Estimated by a model fitted to DFT

Crystal	Symmetry	System	Functional	Migration barrier [eV]
Al2O3	R-3c	vacancy-assisted diffusion of substitutional Te on O sites, corundum, neutral	ML-predicted r2SCAN	4.92
ZnO	P63mc	interstitial Pd diffusion, wurtzite, +2 charge state	estimated r2SCAN	0.82
YOF	R-3m	vacancy-assisted diffusion of substitutional C on Y sites, rhombohedral, -2 charge state	ML-estimated HSE06	2.79
SiC	F-43m	interstitial Hf diffusion, 3C, +1 charge state	surrogate HSE06	1.86
HfO2	Pca21	vacancy-assisted diffusion of substitutional Se on O sites, polar orthorhombic, +2 charge state	surrogate HSE06	1.91
ordered In0.5Ga0.5As	P-4m2	interstitial Ru diffusion, ordered zinc-blende, +1 charge state	ML-r2SCAN	0.48
InP	F-43m	vacancy-assisted diffusion of substitutional C on In sites, zinc-blende, -2 charge state	ML-r2SCAN	3.07
GaAs	F-43m	interstitial C diffusion, zinc-blende, -2 charge state	estimated HSE06	1.05
WS2	P63/mmc	interstitial Cl diffusion, bulk 2H, +1 charge state	ML-predicted HSE06	0.89
ZnSe	F-43m	interstitial Fe diffusion, zinc-blende, +1 charge state	estimated r2SCAN	0.37
GaP	F-43m	interstitial N diffusion, zinc-blende, neutral	ML-predicted HSE06	1.39
Ga2O3	C2/m	interstitial P diffusion, β-phase, +1 charge state	ML-predicted r2SCAN	0.97